Estimates, from a fitted model

Columns: ML-estimated elastic constant C11 [GPa]; ML-estimated Young's modulus [GPa]
Tb0.15Ce0.85: 29 33.1
Cs0.2K0.8Br: 35 18.4
CuEu: 53 38.1
HoAu1.75Ni0.25: 160 112
AgBSe2: 110 54
Al0.95Sc0.05PO4: 67 69
Mg3Se: 80 58
Mn2Ni2Si: 210 187
RbCrI4: 26 17.1
CuClF: 61 40.3
YMnN3: 260 203
Lu9.84PdAg3.16: 90 63
Al0.98In0.02: 110 76
Li6AlSb3: 60 52
NbCuV: 250 177
F2: 6.3 8.9
InCrTeO6: 300 216
FeMnO3: 290 189
Cs0.1Rb0.9I: 25 13.0
CeCd4Sb12 (space group Im-3, no. 204): 76 60
Dy3Hf2: 90 69
Ba3Sm2Ta2CoO12: 220 170
Ga0.07Au0.93: 180 65
Al0.8Co6.0672Ge0.2528W0.88: 280 254
KCaF3: 110 70
Ho2Pt2O7: 360 232
Y5Al2: 90 76
Tb3MnSi6Ru6: 260 208
AlOF: 270 265
Mn4GeO15: 49 33.3
CrCs2Cu2: 27 15.1
MgBrF: 100 59